These calculated values have been blurred a little, so none is exact.

The free energy of segregation to grain boundaries that approximate r2SCAN assigns to Os in Ir at 400 K is 0.35 eV.
In approximate r2SCAN, the free energy of segregation to grain boundaries associated with Cu with Pt in solid solution (500 K) is about -0.03 eV.
For Ga in W at 800 K, approximate r2SCAN gives the free energy of segregation to grain boundaries as about -1.20 eV.
In this work, the free energy of segregation to grain boundaries for Pt with As in solid solution (700 K) at the approximate r2SCAN level is -0.79 eV.
The entry for Nb in Au at 500 K records the approximate r2SCAN free energy of segregation to grain boundaries as -0.29 eV.
For Pt with Ca in solid solution (850 K), we find the approximate r2SCAN free energy of segregation to grain boundaries to be -0.7 eV.
Our approximate r2SCAN estimate of the free energy of segregation to grain boundaries for Ni with B in solid solution (500 K) is about -1.68 eV.
Approximate r2SCAN puts the free energy of segregation to grain boundaries for Pt with Co in solid solution (850 K) at 0.20 eV.
